tetragonal Rh$_{4}$CuZn$_{4}$ (I4/mmm)
functional: ML-r2SCAN
reflectance (450 nm): 54 %